# Estimates from a network trained on simulations for possibly hypothetical materials (not simulated directly)

We ran ML-DFT-r2SCAN on YNi2Ge6Ir2 in Fm-3m and found that its shear sound velocity is 2.47 km/s.